Approximate values from a learned model for possibly hypothetical materials (not simulated directly)

ML-DFT-HSE06 gives Ba4Sn2O9 [P-3c1, #165] an electronic dielectric constant of 3.67.
ML-DFT-r2SCAN predicts that SrBr2(010) [Pbca, #61] (from the bulk band edges) has a VBM depth below vacuum of 6.93 eV.
ML-DFT-r2SCAN gives Cu2ZnCaO4 [I-4, #82] an estimated Eg of 0.36 eV.
ML-r2SCAN with hybrid band edges predicts that a-Si0.9Lu0.1O1.67N0.19 deposited on 4H-SiC (remark: a learned potential made the glass; this method failed a lab check) has a CBO (Si0.9Lu0.1O1.67N0.19 − 4H-SiC) of 2.56 eV.